Estimates, from a fitted model

Table. ML-estimated band gap [eV].
SrOHBr | 5.75
NaHSe | 3.58
GaYLa₂O₆ | 5.14
Sr2Cr2O5 | 1.87
monoclinic Li₂In₁.₉₆Ga₀.₀₄GeS₆ (space group No. 9) | 3.39
Ge₄TeSe₂.₉₅S₀.₀₅ | 0.78
NaK₃Ge₃Se₈ | 2.29
La₄S₃O₄ | 2.79